| formula | space group | system | functional | heat capacity at constant volume (C_v) [MJ/(m³ K)] |
|---|---|---|---|---|
| Sb2Ti4S11 | No. 15 | 300 K | ML-r2SCAN | 1.70 |
| MnGeTiSe4 | No. 8 | 300 K | ML-r2SCAN | 1.78 |
| Ti2CuO5 | No. 63 | 300 K | ML-r2SCAN+U | 2.70 |
| CaV(TeO3)2 | R-3 | at 300 K | ML-r2SCAN+U | 2.18 |
| CaCdS2 | No. 129 | 300 K | ML-r2SCAN+rVV10 | 1.77 |
| BiAsO3 | P2/c | at 300 K | ML-r2SCAN+U | 2.07 |
| Mn2PtS6 | C2/m | at 300 K | ML-r2SCAN+rVV10 | 1.91 |
| phosphorus pentoxide | No. 92 | 300 K | ML-r2SCAN | 2.09 |
| TbAgSe2 | P21/c | at 300 K | ML-r2SCAN | 1.70 |
| Sr4ON2 | P-1 | at 300 K | ML-r2SCAN | 1.78 |
| RbGaTe2 | I4/mcm | at 300 K | ML-r2SCAN+rVV10 | 1.18 |
| Ga2MgTe4 | No. 82 | 300 K | ML-r2SCAN+rVV10 | 1.24 |
| AlInBeTe4 | No. 82 | 300 K | ML-r2SCAN | 1.24 |
| V6Sc4Li6SrO20 | No. 2 | 300 K | ML-r2SCAN+U | 3.06 |
| ZrAlMnO5 | No. 2 | 300 K | ML-r2SCAN+U | 2.79 |
| InScNaKO4 | No. 11 | 300 K | ML-r2SCAN | 2.61 |